These calculated values have been blurred a little, so none is exact

{"compound": "HfZrO4", "space_group": "Pc", "system": "Ta on Hf's site next to interstitial O, an ordered alloy", "method": "approximate HSE06", "remark": "the host may rearrange around Ta_Hf–O_i(+3); the host may rearrange around O_i(+2)", "binding energy of the complex for (Ta(Hf)–O(i))^••• from Ta(Hf)^• + O(i)^•• (> 0 is attractive) [eV]": -0.39}
{"compound": "baddeleyite (ZrO2)", "system": "pair made of an interstitial fluorine atom and an interstitial hydrogen atom (F(i)–H(i))", "method": "approximate HSE06", "remark": "F_i–H_i can rearrange into a lower defect; the host may rearrange around F_i(0); F_i can rearrange into a lower defect", "binding energy of the complex for neutral pair from neutral constituents (> 0 is attractive) [eV]": 3.94}
{"compound": "4H-SiC", "space_group": "P63mc", "system": "Cl on C's site next to interstitial C", "method": "approximate HSE06", "remark": "Cl_C–C_i(0) has rearranged away from the named sites", "binding energy of the complex for neutral pair from neutral constituents (> 0 is attractive) [eV]": 4.01}
{"compound": "Si", "system": "pair made of substitutional boron and a silicon self-interstitial (B(Si)–Si(i))", "method": "approximate HSE06", "binding energy of the complex for neutral pair from neutral constituents (> 0 is attractive) [eV]": 1.47}
{"compound": "HfO2", "space_group": "Pca21", "system": "Ti on Hf's site next to interstitial H", "method": "approximate HSE06", "binding energy of the complex for E_F at midgap (> 0 is attractive) [eV]": 0.7}
{"compound": "α-Al2O3", "system": "pair made of calcium substituting for aluminum and lanthanum substituting for aluminum (Ca(Al)–La(Al))", "method": "approximate HSE06", "binding energy of the complex for (Ca(Al)–La(Al))′ from Ca(Al)′ + La(Al)^× (> 0 is attractive) [eV]": 0.55}